Surrogate-model predictions

## P63/mmc Nb2GaC(0001) on Pnma CaSnO3(100)
estimated r²SCAN+rVV10 results
remark: this method failed a lab check: work of separation
work of separation (WoS): 3.84 J m⁻²